Estimates, from a fitted model

ML-estimated formation enthalpy of Ge₂Ru at 300 K: -0.26 eV/atom